Estimates for ideal, clean interfaces

{"compound": "Fddd TiSi2(111) on Pmn21 AgCu2PS4(010)", "method": "ML-r²SCAN+rVV10", "remark": "this method failed a lab check: work of separation", "work of separation [J/m²]": 1.09}
{"compound": "Pm-3m Ba3SnO(111) on Pm-3m SrTl(100)", "method": "ML-r²SCAN+rVV10", "work of separation [J/m²]": 1.36}
{"compound": "Ni5Ge3(110)/Cu2CdSiSe4(110)", "method": "ML-r²SCAN+rVV10", "remark": "this method failed a lab check: work of separation", "work of separation [J/m²]": 1.16}
{"compound": "Ir2P(110)/KF(100)", "method": "ML-r²SCAN+rVV10", "remark": "this method failed a lab check: work of separation", "work of separation [J/m²]": 0.35}
{"compound": "Bi4Se3(0001)/V3Ge(111)", "method": "ML-r²SCAN+rVV10", "work of separation [J/m²]": 2.88}
{"compound": "Pmmn CrSBr(001) on F-43m BAs(110)", "method": "ML-r²SCAN+rVV10", "work of separation [J/m²]": 0.31}
{"compound": "TiSi(110)/TaO2(100)", "method": "ML-r²SCAN+rVV10", "work of separation [J/m²]": 1.72}
{"compound": "PdTe(10-10)/Na2Se(110)", "method": "ML-r²SCAN+rVV10", "remark": "this method failed a lab check: work of separation", "work of separation [J/m²]": 0.39}
{"compound": "AlB2(0001)/AlN(0001)A", "method": "ML-r²SCAN+rVV10", "remark": "this method failed a lab check: work of separation", "work of separation [J/m²]": 3.6}
{"compound": "Ni(111)/Y3TaO7(110)", "method": "ML-r²SCAN+rVV10", "remark": "this method failed a lab check: work of separation", "work of separation [J/m²]": 1.69}
{"compound": "Li2ZrF6(10-10)/SrCN2(11-20)", "method": "ML-r²SCAN+rVV10", "work of separation [J/m²]": 0.54}
{"compound": "RbSmS2(0001)/PbF4(001)", "method": "ML-r²SCAN+rVV10", "work of separation [J/m²]": 0.92}
{"compound": "HfSiS(001)/Bi2MgO6(100)", "method": "ML-r²SCAN+rVV10", "remark": "this method failed a lab check: work of separation", "work of separation [J/m²]": 1.44}
{"compound": "Cu3Au(111)/TiN(001) stack", "method": "ML-r²SCAN+rVV10", "remark": "this method has passed no lab check, and failed one on pairs that react", "work of separation [J/m²]": 1.78}
{"compound": "C2/m CuAl(11-2) on P6/mmm YCu5(11-21)", "method": "ML-r²SCAN+rVV10", "work of separation [J/m²]": 2.96}
{"compound": "TiH2(101)/CaTi2O4(010)", "method": "ML-r²SCAN+rVV10", "work of separation [J/m²]": 2.18}
{"compound": "Au(110)/NiAl(110)", "method": "ML-r²SCAN+rVV10", "work of separation [J/m²]": 3.06}
{"compound": "Ti3Ge(101)/Mo(110)", "method": "ML-r²SCAN+rVV10", "work of separation [J/m²]": 4.38}
{"compound": "LaRh2(111)/BaPd(010)", "method": "ML-r²SCAN+rVV10", "work of separation [J/m²]": 1.52}
{"compound": "HfB2(10-11)/Ru2Si(010)", "method": "ML-r²SCAN+rVV10", "work of separation [J/m²]": 4.37}
{"compound": "ThSe(100)/SnF4(001)", "method": "ML-r²SCAN+rVV10", "remark": "this method failed a lab check: work of separation", "work of separation [J/m²]": 4.45}
{"compound": "CoGa3(001)/AgGaSe2(101)", "method": "ML-r²SCAN+rVV10", "remark": "this method failed a lab check: work of separation", "work of separation [J/m²]": 1.34}
{"compound": "Ta(110)/Cu3Al(001)", "method": "ML-r²SCAN+rVV10", "work of separation [J/m²]": 3.88}
{"compound": "Al(001)/Zr-terminated SrZrO3(010) stack", "method": "ML-r²SCAN+rVV10", "remark": "this method failed a lab check: a work of adhesion's change between two substrates", "work of separation [J/m²]": 1.21}
{"compound": "Hf3Ge2(110)/ZrGe(001)", "method": "ML-r²SCAN+rVV10", "work of separation [J/m²]": 2.84}
{"compound": "bcc W(100)/HgCdO2(010)", "method": "ML-r²SCAN+rVV10", "remark": "this method failed a lab check: work of separation", "work of separation [J/m²]": 3.8}
{"compound": "Ru(0001)/NaF(001) stack", "method": "ML-r²SCAN+rVV10", "remark": "this method failed a lab check: a work of adhesion's change between two substrates", "work of separation [J/m²]": 0.46}
{"compound": "R-3m BaTiF6(11-20) on Fm-3m Xe(111)", "method": "ML-r²SCAN+rVV10", "work of separation [J/m²]": 0.11}
{"compound": "NiSi(001)/BaBr2(101)", "method": "ML-r²SCAN+rVV10", "remark": "this method failed a lab check: work of separation", "work of separation [J/m²]": 0.49}
{"compound": "SrHg(100)/Ni(111)", "method": "ML-r²SCAN+rVV10", "work of separation [J/m²]": 2.51}
{"compound": "Cu(111)/TmTl(100)", "method": "ML-r²SCAN+rVV10", "work of separation [J/m²]": 2.8}
{"compound": "Co2Al9(001)/Pt2Si(100)", "method": "ML-r²SCAN+rVV10", "work of separation [J/m²]": 3.49}